PdTe<sub>2</sub> contact to PbI<sub>2</sub> monolayer by ML-r2SCAN+rVV10 → work of separation without relaxation 0.20 J m-2